Predictions of a model fitted to DFT for known or invented materials (not first-principles results).

triclinic SrCoSe2O8 (P-1) by ML-r2SCAN+U → electron density of states mass 0.51 m_e
P14H17ClN2 (I4/m) by ML-r2SCAN+rVV10 → electron density of states mass 2.54 m_e
monoclinic C16H13Br2NO (P21/m) by ML-r2SCAN+rVV10 → electron density of states mass 5.7 m_e
Ca2Fe(PO4)2 (P-1) by ML-r2SCAN+U → electron density of states mass 17.0 m_e
triclinic C16H24N6O10 (P-1) by ML-r2SCAN+rVV10 → electron density of states mass 9.3 m_e
orthorhombic Bi4Se3Te3 (Pmc21) by ML-r2SCAN+rVV10 → electron density of states mass 0.49 m_e
orthorhombic Sc2SrS4 (Cmcm) by ML-r2SCAN+rVV10 → electron density of states mass 0.79 m_e
trigonal CdMgNa2P2 (P3m1) by ML-r²SCAN → electron density of states mass 0.140 m_e
trigonal Ta2Ba4O9 (P321) by ML-r²SCAN → electron density of states mass 0.99 m_e
monoclinic Sn2CdF10 (C2/c) by ML-r²SCAN → electron density of states mass 0.58 m_e
orthorhombic Ag4GaInCs2F12 (Pmm2) by ML-r²SCAN → electron density of states mass 0.52 m_e
monoclinic AlScLu2O6 (P21/c) by ML-r²SCAN → electron density of states mass 2.9 m_e